Learned estimates of DFT results (not calculations).

Pt(111) on C(110) (diamond structure)
functional: ML-r²SCAN+rVV10
remark: this method failed a lab check
interfacial cleavage energy: 4.37 J/m²

monoclinic FeGe2 (iron digermanide) (space group C2/m, #12), (20-1) surface plane
functional: an ML model of the study of adsorption in HSE06 (starting from r²SCAN's structures)
S adsorption energy (HSE06): -0.59 eV